Estimated by a model fitted to DFT

1. Ti<sub>2</sub>GaN(10-10) (P6<sub>3</sub>/mmc)/LaMg<sub>3</sub>(110) (Fm-3m) stack: ML-estimated r2SCAN+rVV10 work of separation 1.74 J/m²
2. TiO<sub>2</sub>(100) (P4<sub>2</sub>/mnm)/Cu<sub>2</sub>CdSiS<sub>4</sub>(010) (Pmn2<sub>1</sub>) stack: ML-estimated r2SCAN+rVV10 work of separation 0.28 J/m²
3. F-43m ZnS(110) on F-43m ErAuSn(110): ML-estimated r2SCAN+rVV10 work of separation 1.23 J/m²
4. WSi<sub>2</sub>(001) (I4/mmm)/LaCuOS(001) (P4/nmm) stack: ML-estimated r2SCAN+rVV10 (remark: this method failed a lab check: work of separation) work of separation 2.08 J/m²
5. Ti(0001) (P6<sub>3</sub>/mmc)/Ni<sub>3</sub>N(0001) (P6<sub>3</sub>22) stack: ML-estimated r2SCAN+rVV10 work of separation 6.21 J/m²
6. Fe<sub>3</sub>Al(110) (Fm-3m)/SrRuO<sub>3</sub>(010) (Pnma) stack: ML-estimated r2SCAN+rVV10 work of separation 3.98 J/m²
7. BAs(100) (F-43m)/MgTe<sub>2</sub>(100) (Pa-3) stack: ML-estimated r2SCAN+rVV10 work of separation 1.17 J/m²
8. CoSi<sub>2</sub>(110) (Fm-3m)/PdHg(110) (P4/mmm) stack: ML-estimated r2SCAN+rVV10 work of separation 2.56 J/m²